Machine-learning estimates, not calculations

* L12 VRh3 (100) grown on cubic TiN (100): estimated r²SCAN+rVV10 work of separation 3.07 J/m²